Approximate values from a learned model for known or invented materials:

We ran ML-r2SCAN+rVV10 with HSE06 band edges on the GaSb(110)/SrTa4O11(10-12) interface and found that its valence band offset ΔE_v (positive if lower in SrTa4O11) is 3.68 eV.
When the Pb2ZrTiO6(100) [perovskite (110)]/AlGa3N4(010) [wurtzite (11-20)] interface is calculated with ML-r2SCAN+rVV10 with HSE06 band edges, the valence band offset ΔE_v (positive if lower in AlGa3N4) is -0.44 eV.
We ran ML-r2SCAN+rVV10 with HSE06 band edges on the Te(10-10)/BaF2(111) interface and found that its valence band offset ΔE_v (positive if lower in BaF2) is 4.46 eV.
When Fddd Sc2Se3(001) on Fm-3m K2SnCl6(100) is calculated with ML-r2SCAN+rVV10 with HSE06 band edges, the valence band offset ΔE_v (positive if lower in K2SnCl6) is 2.94 eV.
When the Rb2HgO2(001)/AgInS2(101) interface is calculated with ML-r2SCAN+rVV10 with HSE06 band edges, the valence band offset ΔE_v (positive if lower in AgInS2) is 1.10 eV.
When the NaBr(100)/Bi2O3(010) interface is calculated with ML-r2SCAN+rVV10 with HSE06 band edges, the valence band offset ΔE_v (positive if lower in Bi2O3) is -0.71 eV.
We ran ML-r2SCAN+rVV10 with HSE06 band edges on the trigonal SiO2(10-10)/Pb2ZrTiO6(100) [perovskite (110)] interface, coincidence cell 2 and found that its valence band offset ΔE_v (positive if lower in Pb2ZrTiO6) is -2.19 eV.
We ran ML-r2SCAN+rVV10 with HSE06 band edges on Pbca HfO2(011) on I4/mcm Ba3SiO5(110) and found that its valence band offset ΔE_v (positive if lower in Ba3SiO5) is -1.04 eV.